| crystal | symmetry | method | remark | result |
|---|---|---|---|---|
| melt-quenched amorphous Ti-W-Pb-O (cation ratio Ti:W:Pb = 86:9:5) | - | ML-r2SCAN | a learned potential made the glass | ε(0) 30 |
| GeSb | C2/m, no. 12 | ML-r2SCAN+rVV10 | - | effective hole mass 0.29 mₑ |
| C₁₃H₁₃NO₂ | Cc, no. 9 | ML-r2SCAN+U | without LO-TO splitting | highest phonon wavenumber at q = 0 (without LO–TO splitting) 3191 cm⁻¹ |
| MgHfZr₆(100) surface | P4/mmm, no. 123 | ML-RPBE | - | ΔE_N (RPBE) -3.1 eV |
| In(101) on Ti-ended TiB2(0001) (aluminium diboride structure) | - | ML-r2SCAN+rVV10 | this method failed a lab check | interfacial cleavage energy 3.3 J m-2 |
| In₀.₈₁₂₅Al₀.₁₂₅Ga₀.₀₆₂₅As/InAs₀.₆₈₇₅P₀.₃₁₂₅ heterojunction grown on GaSb(110) | - | ML-HSE06 + spin-orbit coupling | this method failed a lab check | conduction band offset Ec(InAs₀.₆₈₇₅P₀.₃₁₂₅) − Ec(In₀.₈₁₂₅Al₀.₁₂₅Ga₀.₀₆₂₅As) 0.0 eV |
| Ti₃Zn₃Cu₁₀W₂O₂₀ | I23, no. 197 | ML-HSE06 | - | estimated band gap 2.5 eV |
| La₂HfAu₃F₄ | P-4m2, no. 115 | ML-r2SCAN | - | plasma frequency 3.2 eV |